- Bi2YO4Br(102) surface (P4/mmm): ML-r2SCAN+rVV10 E_vac − E_VBM 5.8 eV
- ordered CsTe0.75Se0.25 (P2/m): ML-r2SCANh low-frequency dielectric constant 8
- magnesium metavanadate (MgV2O6) (P21), (10-3) face: ML-r²SCAN E_vac − E_VBM 8.1 eV
- tetragonal Zn3P2 (001) with an orthorhombic RbO (011) overlayer: ML-r2SCAN+rVV10 with HSE06 band edges band offset VBM(RbO) − VBM(Zn3P2) -1.0 eV
- Hf4Sr6K2O15 (P2/c), K-on-Sr antisite: ML-DD-RSH-CAM (remark: further charges may be stable) (0/-) defect level above the top of the valence band 2.0 eV
- Mn9YSi4 (Amm2): ML-r²SCAN bulk modulus B0 91 GPa
- PtGeSe (P213), Pt vacancy: ML-HSE06 (remark: further charges may be stable) (0/-) defect level above the top of the valence band 0.5 eV
- a-Si–Ta–Ti–O–N (20.7 at.% Si, 12.1 at.% Ta, 2.8 at.% Ti, 38.6 at.% O and 25.8 at.% N): an ML model of a learned potential mass density ρm 4.7 g/cm^3